Estimates from a network trained on simulations.

amorphous Li81Si11Te8 oxide
functional: ML-r2SCAN+rVV10
remark: a learned potential made the glass
ΔE$_f$: -2.34 eV atom⁻¹

amorphous Sb$_{31}$Ge$_{36}$Se$_{33}$
functional: ML-r2SCAN+rVV10
remark: a learned potential made the glass
ΔE$_f$: -0.01 eV atom⁻¹

amorphous As27Te21Se52
functional: ML-r2SCAN+rVV10
remark: a learned potential made the glass
ΔE$_f$: 0.02 eV atom⁻¹

amorphous B43Si27N15H15 at 2.310 g/cm³
functional: ML-r2SCAN+rVV10
remark: a learned potential made the glass
ΔE$_f$: -0.11 eV atom⁻¹

amorphous W$_{70}$Ca$_{21}$N$_9$
functional: ML-r2SCAN
remark: a learned potential made the glass
ΔE$_f$: 0.37 eV atom⁻¹

amorphous 58SnO$_2$-13In$_2$O$_3$-23.7WO$_3$-5.3Al$_2$O$_3$ (mol%)
functional: ML-r2SCAN+rVV10
remark: a learned potential made the glass
ΔE$_f$: -1.98 eV atom⁻¹

amorphous 36.8Ga$_2$O$_3$-34.2Al$_2$O$_3$-29.1HfO$_2$ (mol%)
functional: ML-r2SCAN+rVV10
remark: a learned potential made the glass
ΔE$_f$: -2.80 eV atom⁻¹

amorphous In54Ga41Sn5 oxide
functional: ML-r2SCAN+rVV10
remark: a learned potential made the glass
ΔE$_f$: -1.87 eV atom⁻¹

amorphous Y$_{16}$Sb$_9$Te$_{59}$Se$_{16}$
functional: ML-r2SCAN+rVV10
remark: a learned potential made the glass
ΔE$_f$: -0.40 eV atom⁻¹

amorphous 70.9ZrO$_2$-8.1Al$_2$O$_3$-8.1Ta$_2$O$_5$-12.8TiO$_2$ (mol%)
functional: ML-r2SCAN+rVV10
remark: a learned potential made the glass
ΔE$_f$: -3.48 eV atom⁻¹

amorphous Ca$_{39}$B$_{13}$Se$_{48}$
functional: ML-r2SCAN+rVV10
remark: a learned potential made the glass
ΔE$_f$: -1.45 eV atom⁻¹

amorphous 71.2Ga$_2$O$_3$-21.2Ta$_2$O$_5$-7.7GeO$_2$ (mol%)
functional: ML-r2SCAN+rVV10
remark: a learned potential made the glass
ΔE$_f$: -2.27 eV atom⁻¹

amorphous Y37Sc27La20Zr16 oxide
functional: ML-r2SCAN+rVV10
remark: a learned potential made the glass
ΔE$_f$: -3.77 eV atom⁻¹

amorphous Si$_8$Se$_{77}$S$_{15}$
functional: ML-r2SCAN+rVV10
remark: a learned potential made the glass
ΔE$_f$: -0.03 eV atom⁻¹

amorphous Hf64Bi30Co6 oxynitride with 50% N
functional: ML-r2SCAN+rVV10
remark: a learned potential made the glass
ΔE$_f$: -2.12 eV atom⁻¹

amorphous Cr$_{89}$P$_6$Hf$_3$Si$_2$
functional: ML-r2SCAN
remark: a learned potential made the glass
ΔE$_f$: 0.30 eV atom⁻¹